Estimated by a model fitted to DFT

- TaB2(10-11) [P6/mmm] with a BaAg2(112) [Imma] overlayer: ML-predicted r2SCAN+rVV10 work of separation per unit area 1.74 J m⁻²